# Machine-learning estimates for real and hypothetical materials

ML-r2SCAN meta-GGA run on intermetallic LaMgGa (P-62m) finished: average interband ε₂ between 800 and 2500 nm = 39.0
ML-r2SCANh run on terbium iridium oxide (Tb2Ir2O7) (Fd-3m) (remark: 4f moments left out) finished: maximum local moment m_max = 0.48 μ_B
ML-r2SCAN meta-GGA run on intermetallic Ca3YMo8Pt8 (I4/mmm) finished: imaginary part of the interband dielectric function at 1.25 eV = 36.3
ML-r2SCAN + SOC run on Y2ZnS4 (Fd-3m) finished: valence-band spin-splitting coefficient α = 0.0000 eV Å